Machine-learning estimates, not calculations

Nb3Si2(110)/platinum(110) by ML-estimated r2SCAN+rVV10 → interface separation energy 6.1 J m-2
CsCuO(110)/iridium trifluoride (0001) by ML-estimated r2SCAN+rVV10 → interface separation energy 1.3 J m-2